Surrogate-model predictions

* Cmcm CaAg(111) on Pnma HfSi(001): ML-predicted r2SCAN+rVV10 work of separation (WoS) 1.8 J m-2
* Bi2Ru2O7(100)/Cu2ZnGeS4(001) interface: ML-predicted r2SCAN+rVV10 (remark: this method failed a lab check: work of separation) work of separation (WoS) 1.3 J m-2
* I4/mcm CoSn2(110) on Cmcm NbB(010): ML-predicted r2SCAN+rVV10 work of separation (WoS) 3.6 J m-2
* LaBi(100)/Th(110) interface: ML-predicted r2SCAN+rVV10 work of separation (WoS) 1.4 J m-2